Properties predicted by machine learning:

orthorhombic LaMgIrIn$_3$ [Pmma, No. 51], (1 1 1) face by ML-r2SCAN → surface energy per unit area 1.02 J/m²
trigonal Pa$_2$Hg$_2$Ge$_6$Te$_{13}$ [P$\bar{3}$m1, No. 164], (02$\bar{2}$1) face by ML-r2SCAN → surface energy per unit area 0.18 J/m²
monoclinic ThHfN$_2$Te [Pc, No. 7], (1 0 0) face by ML-r2SCAN → surface energy per unit area 0.82 J/m²
BaMnAs2 [I4/mmm], (101) surface by ML-r²SCAN+rVV10 → surface energy per unit area 0.82 J/m²